Compound & Space group & Method & Shear modulus [GPa] \\
\hline
NiIn$_{3}$Ti$_{12}$N$_{2}$ & No. 147 & ML-r²SCAN & 64 \\